Task: estimate the ML-r2SCAN+U result for NiCuKF₆ [No. 216].
Answer: mean electron effective mass 3 m_e

Task: estimate the ML-r2SCAN+U result for CrPbKF₆ [No. 2].
Answer: mean electron effective mass 3 m_e

Task: estimate the ML-r2SCAN meta-GGA result for In₃Np₂Cs₁₁Sb₂O₂₁ [No. 15].
Answer: mean electron effective mass 16 m_e

Task: estimate the ML-r2SCAN meta-GGA result for Bi₃O₂SeSCl [No. 15].
Answer: mean electron effective mass 0.3 m_e

Task: estimate the ML-r2SCAN+rVV10 result for In2TeS5 [P21/c].
Answer: mean electron effective mass 0.9 m_e

Task: estimate the ML-r2SCAN+rVV10 result for Cd₃Mg₁₀SeS₁₂ [No. 166].
Answer: mean electron effective mass 0.3 m_e

Q: What does ML-r2SCAN, without spin-orbit coupling, over all directions give for BaLiCl₃ [No. 62]?
A: The mean electron effective mass is 0.9 m_e.

Task: estimate the ML-r2SCAN+rVV10 result for C₁₄H₉Br₃N₂ [No. 2].
Answer: mean electron effective mass 6 m_e